formula & space group & method & K$_0$ [GPa] \\
\hline
Sc$_3$Pd$_2$Ge$_4$ & C2/m, monoclinic & ML-r²SCAN & 109 \\